Please note that all values here are machine-learned estimates of the indicated method's results, not actual calculations or measurements. Some random noise has been added.

For the neutral complex binding energy for the nearest-neighbour pair of the Se-on-F substitution and one Al atom in an interstitial position in fluorite CaF2, the ML-estimated HSE06 value is 5.9 eV.
The ML-estimated HSE06 value of the defect binding energy (pair and separate parts all uncharged, positive means bound) for the Hf interstitial adjacent to S at a site normally held by O in SnO2 (P42/mnm) is about 0.33 eV.
For reference, the ML-estimated r2SCAN interfacial segregation energy (energy at the preferred interface site, taking the semiconductor interior as zero) for the Nb interstitial at the interface of Si(110) with an overlayer of PtSn4 (relaxed from COD 1522862) (remark: an idealized interface) is about -1.6 eV.
Method: ML-estimated r2SCAN; property: relaxed interfacial work of separation; structure: Ce(111) in contact with Sr-ended SrHfO3(101) (orthorhombic perovskite structure) across an interface containing a sheet density of 1.1e15 Zr atoms per cm² (remark: not checked against measurements); value: 1.9 J/m2.
For a film of Al3Sc(111) on B-ended HfB2(0001) (aluminium diboride structure) with N at a coverage of 0.81 ML at the interface (remark: this method has passed no lab check, and failed one on pairs that react), we find the ML-estimated r2SCAN+rVV10 relaxed work of separation to be 1.4 J/m2.
Turning to a substitutional Ga atom at the interface of Si(001) with an overlayer of amorphous Y0.8Al0.2O1.5 (remark: an idealized interface; a learned potential made the glass), the ML-estimated r2SCAN interfacial segregation energy (energy at the preferred interface site, taking the semiconductor interior as zero) amounts to -0.1 eV.
Note on interstitial Na in the interfacial region of Yb/Ge(110) (remark: an idealized interface): best-site segregation energy (interface minus semiconductor interior) with ML-estimated r2SCAN is -2.1 eV.
In the ML-estimated HSE06 description of Nb occupying one Sn site as a nearest neighbour of substitutional As on the O site in litharge-type SnO, the binding energy (cost of moving the two defects far apart, all species neutral) is 1.3 eV.
ML-estimated r2SCAN segregation energy (negative when the best interface site is more stable than a site inside the semiconductor) for the Mn_i defect placed at the amorphous Ga2O3-on-Si3Ge(001) interface (remark: an idealized interface; a learned potential made the glass): -0.3 eV.
The entry for a layer of Cr(110) on a substrate of Pd2Si(11-21) (Fe2P structure) with an amount of Si equivalent to 0.81 ML sandwiched between them (remark: not checked against measurements) records the ML-estimated r2SCAN relaxed film-substrate work of separation as about 2.3 J/m².
Result for the Zn(0001)-on-rhombohedral trifluoride-type AlF3(01-12) interface carrying 8.3e14 atoms/cm² of O (remark: not checked against measurements), ML-estimated r2SCAN level, separation energy per unit area (after relaxation, impurity kept on the side that minimizes the energy): 0.5 J/m2.
For a system consisting of the Pt(111)/fluorite-type CaF2(111) interface with 9.0 atoms/nm² of S (remark: this method failed a lab check: a work of adhesion's change between two substrates), the ML-estimated r2SCAN+rVV10 work of separation (relaxed separated slabs minus the joined interface, per unit area, with the impurity on its preferred side) is 0.46 J/m2.
We consider α-Al2O3 with Ba on the Al sublattice sitting right next to the O monovacancy, for which the ML-estimated HSE06 binding energy (drop in energy from two distant neutral defects to one neutral pair) is about 7.04 eV.
According to ML-estimated r2SCAN, the work of separation for the Nb(110)/polar orthorhombic hafnia-type ZrO2(100) interface with 11.7 Cl atoms per square nanometre (remark: not checked against measurements) equals 0.2 J/m².
The ML-estimated r2SCAN prediction for the interfacial segregation energy (energy at the preferred interface site, taking the semiconductor interior as zero) of the Li interstitial at the buried interface of amorphous Hf2La2O7-covered Si(001) (remark: an idealized interface; a learned potential made the glass) is -1.9 eV.
The short answer is that the ML-estimated HSE06 neutral-pair binding energy (positive when the pair is more stable than its separate neutral parts) for a single N interstitial and N substituting for Si side by side in silicon is about 1.7 eV.
What does ML-estimated HSE06 give for the pair binding energy of the Br_Si substitutional defect immediately neighbouring the Sb-on-Ge substitution in SiGe (remark: all defects neutral)? 1.58 eV.
Next is Bi substituting for Ge at an interface site in the YPb3 (relaxed from COD 1522335)/Ge(001) stack (remark: an idealized interface), where ML-estimated r2SCAN puts the dopant segregation energy (positive if the dopant prefers the semiconductor interior to every interface site) at -2.1 eV.
